Estimates from a network trained on simulations

melt-quenched amorphous Hf<sub>0.39</sub>Zr<sub>0.38</sub>Si<sub>0.15</sub>B<sub>0.08</sub>O<sub>1.96</sub> by ML-r2SCAN+rVV10 (remark: a learned potential made the glass) => energy of formation -3.5 eV/atom
amorphous Nb53W20La18Sn9 oxide by ML-r2SCAN+rVV10 (remark: a learned potential made the glass) => energy of formation -2.8 eV/atom
a-Nb<sub>59</sub>W<sub>41</sub> by ML-r²SCAN (remark: a learned potential made the glass) => energy of formation 0.3 eV/atom
amorphous Zn35Ga33In21W11 oxide by ML-r2SCAN+rVV10 (remark: a learned potential made the glass) => energy of formation -1.9 eV/atom